Q: What does ML-r2SCAN+rVV10 with HSE06 band edges give for the MoN(11-20) (P63mc)/Zn2SnO4(101) (Imma) [spinel (111)] interface (remark: this method failed a lab check)?
A: The n-type Schottky barrier height is -0.21 eV.

Task: estimate the ML-r2SCAN+rVV10 with HSE06 band edges result for the HfRu(110) (Pm-3m)/Sr2TiO4(001) (I4/mmm) interface (remark: this method failed a lab check).
Answer: n-type Schottky barrier height -0.08 eV

Q: What does ML-r2SCAN+rVV10 with HSE06 band edges give for the WC(10-10) (P-6m2)/ZnTiO3(10-14) (R-3) interface (remark: this method failed a lab check)?
A: The n-type Schottky barrier height is 1.57 eV.

Q: What does ML-r2SCAN+rVV10 with HSE06 band edges give for the Al(111) (Fm-3m)/K2PdCl6(111) (Fm-3m) interface (remark: this method failed a lab check)?
A: The n-type Schottky barrier height is 0.37 eV.

Task: estimate the ML-r2SCAN+rVV10 with HSE06 band edges result for the Al(100) (Fm-3m)/PtGeSe(010) (Pca21) interface (remark: this method failed a lab check).
Answer: n-type Schottky barrier height 0.20 eV

Task: estimate the ML-r2SCAN+rVV10 with HSE06 band edges result for the MoN(10-10) (P63mc)/GaSb(110) (F-43m) interface (remark: this method failed a lab check).
Answer: n-type Schottky barrier height 0.35 eV

Task: estimate the ML-r2SCAN+rVV10 with HSE06 band edges result for the Sc5Si3(10-10) (P63/mcm)/Sr4P2O(001) (I4/mmm) interface (remark: this method failed a lab check).
Answer: n-type Schottky barrier height 0.11 eV

Q: What does ML-r2SCAN+rVV10 with HSE06 band edges give for the ScPt(110) (Pm-3m)/Hg2GeSe4(001) (I-4) interface (remark: this method failed a lab check)?
A: The n-type Schottky barrier height is 0.05 eV.

Q: What does ML-r2SCAN+rVV10 with HSE06 band edges give for the VB2(10-11) (P6/mmm)/PdS(001) (P42/m) interface (remark: this method failed a lab check)?
A: The n-type Schottky barrier height is -0.09 eV.

Task: estimate the ML-r2SCAN+rVV10 with HSE06 band edges result for Fd-3m Bi2Ru2O7(110) on P42/mnm MgF2(100) (remark: this method failed a lab check).
Answer: n-type Schottky barrier height 3.57 eV

Task: estimate the ML-r2SCAN+rVV10 with HSE06 band edges result for the Ti5Al2C3(0001) (R-3m)/CaO(100) (Fm-3m) interface (remark: this method failed a lab check).
Answer: n-type Schottky barrier height 1.04 eV

Q: What does ML-r2SCAN+rVV10 with HSE06 band edges give for I4/mmm MoSi2(001) on Pnnm RuP2(101) (remark: this method failed a lab check)?
A: The n-type Schottky barrier height is 0.44 eV.

Task: estimate the ML-r2SCAN+rVV10 with HSE06 band edges result for the LaPt2(111) (Fd-3m)/CdF2(111) (Fm-3m) interface (remark: this method failed a lab check).
Answer: n-type Schottky barrier height 0.08 eV

Q: What does ML-r2SCAN+rVV10 with HSE06 band edges give for the TiN(100) (Fm-3m)/BaAu2O4(110) (I41/a) interface (remark: this method failed a lab check)?
A: The n-type Schottky barrier height is 1.14 eV.

Task: estimate the ML-r2SCAN+rVV10 with HSE06 band edges result for the Al(111) (Fm-3m)/TaON(100) (P21/c) interface (remark: this method failed a lab check).
Answer: n-type Schottky barrier height 0.34 eV

Q: What does ML-r2SCAN+rVV10 with HSE06 band edges give for the LaGa2(0001) (P6/mmm)/Ba3GeO(010) (Pnma) interface (remark: this method failed a lab check)?
A: The n-type Schottky barrier height is 0.58 eV.